Machine-learning estimates for materials that may not exist.

BaCaPt2N2 (P-4m2); ML-DFT-r2SCAN; imaginary part of the dielectric constant due to interband transitions at 0.75 eV: 13.4
Y3Se5 (C2); ML-r2SCAN+rVV10; crystallographic density D_x: 5.10 g cm⁻³
GaP/ZnSSe (Se content 68.75%) on a (001) GaAs substrate; ML-HSE06 + SOC; predicted E_g(ZnS0.3125Se0.6875): 2.40 eV
NdBiSe2S (R32); ML-r2SCAN + SOC (remark: 4f levels left out); r²SCAN bandgap including SOC: 0.76 eV
MnNb2Sb2(TeO4)6 (P21/c); ML-r2SCAN+U; hole effective mass along the c axis: 12.9 m₀
Cs2Sr3Br8 (C2/m); ML-r2SCAN+rVV10; conduction-band density-of-states effective mass: 0.39 m₀
H5C7IClOF (P2_1/c); ML-r2SCAN+rVV10 shifted to the HSE06 gap; predicted blueshift of the absorption onset from the bandgap: 0.092 eV
P-1 Mg2V2O7(001) on Pm-3m LaAlO3(110); ML-r2SCAN+rVV10 with HSE06 band edges; conduction band offset of Mg2V2O7 with respect to LaAlO3: -1.42 eV